# Approximate values from a learned model for known or invented materials

We ran ML-r2SCAN+rVV10 on KRb2TaTe4 (Pnma) (evaluated at temperature T = 300 K) and found that its isotopically pure κ_ph is 0.261 W m-1 K-1.

We ran ML-r2SCAN+U on La4MnSi3O13 (P6_3) (evaluated at temperature T = 300 K) and found that its isotopically pure κ_ph is 1.70 W m-1 K-1.

We ran ML-r2SCAN+rVV10 on Cu2CaSiTe4 (I-42m) and found that its isotope-pure κ_ph at T = 300 K, averaged over directions (BTE, r2SCAN) is 1.21 W m-1 K-1.

We ran ML-r2SCAN meta-GGA on La3AlO6 (Cmc2_1) (evaluated at temperature T = 300 K) and found that its isotopically pure κ_ph is 3.10 W m-1 K-1.

When Ba4Sr4Mg3ZnN8 (C2/c) (temperature: 300) is calculated with ML-r2SCAN meta-GGA, the isotope-pure κ_ph at T = 300 K, averaged over directions (BTE, r2SCAN) is 1.73 W m-1 K-1.

We ran ML-r2SCAN+rVV10 on Cs5Cd2As2Cl6 (Cm) (evaluated at temperature T = 300 K) and found that its isotopically pure κ_ph is 0.42 W m-1 K-1.

When NiAu2SnO4 (P-1) (evaluated at temperature T = 300 K) is calculated with ML-r2SCAN+U, the isotopically pure κ_ph is 15.5 W m-1 K-1.

We ran ML-r2SCAN meta-GGA on Ca2YGaS5 (Cmc2_1) (evaluated at temperature T = 300 K) and found that its isotopically pure κ_ph is 1.84 W m-1 K-1.

When Ba2ZrTiN4 (P4mm) (evaluated at temperature T = 300 K) is calculated with ML-r2SCAN meta-GGA, the isotopically pure κ_ph is 6.3 W m-1 K-1.

We ran ML-r2SCAN+rVV10 on MgHgS2 (Pna2_1) (evaluated at temperature T = 300 K) and found that its isotopically pure κ_ph is 0.98 W m-1 K-1.

When NaCeSeS (R3m) (temperature: 300) is calculated with ML-r2SCAN+rVV10, the isotope-pure κ_ph at T = 300 K, averaged over directions (BTE, r2SCAN) is 3.5 W m-1 K-1.

We ran ML-r2SCAN+rVV10 on Rb3KRe4Se10 (R3) (temperature: 300) and found that its isotope-pure κ_ph at T = 300 K, averaged over directions (BTE, r2SCAN) is 0.37 W m-1 K-1.